# Surrogate-model predictions for known or invented materials (not simulated directly)

With ML-DFT-r2SCAN, we obtain for Ca₃RhZn₂ in Pnma a plasma frequency of 2.53 eV.